At the ML-DFT (r2SCAN) level, RhZn3Ga (P213, #198) shows a resistivity at 300 K of 34 μΩ cm.
At the ML-DFT (r2SCAN) level, Ga3GeSbAs2 (Imm2, #44) (temperature: 300) shows a mean lattice thermal conductivity with one isotope of each element at 300 K by the Boltzmann equation in r2SCAN of 20 W/(m K).
At the ML-DFT (r2SCAN) level, RbYAg3AuS4 (P-31m, #162) (remark: without LO-TO splitting) shows a highest zone-center phonon frequency of 340 cm⁻¹.
According to ML-DFT (r2SCAN), Au with Zr in solid solution (600 K) has a free energy of segregation to grain boundaries of -0.2 eV.
At the ML-r2SCAN, quasi-harmonic to first order level, Si5Hf3C8 (I4mm, #107) shows a mean linear thermal expansion at 300 K by r2SCAN of 5 10⁻⁶/K.
According to ML-DFT (r2SCAN), Th2ScP2ON (R3m, #160) has a formation energy of -2.3 eV per atom.
According to ML-r2SCAN on a learned potential's paths, Sr diffusion via vacancies in Sr2GaPd3Cd4 (P-4m2, #115) (path: the easiest) has a migration barrier of 1.6 eV.
At the ML-DFT (r2SCAN) level, ZnMoO3·2H2O (P21/c, #14) (remark: without LO-TO splitting) shows a highest zone-center phonon frequency of 3775 cm⁻¹.
According to ML-DFT (r2SCAN), ScZr2Zn2Os5 (I4/mmm, #139) has a predicted band gap of 0.0 eV.
At the ML-DFT (r2SCAN) level, Ta2NbO8 (C2, #5) shows an electronic permittivity by r2SCAN of 5.2.
At the ML-r2SCAN with HSE06 band edges level, the ScSe–4H-SiC(000-1) interface (remark: this method failed a lab check) shows an electron barrier of 2.3 eV.
At the ML-r2SCAN+U level, LaSb2O7 (P21/m, #11) shows a hole mass of 6 m_e.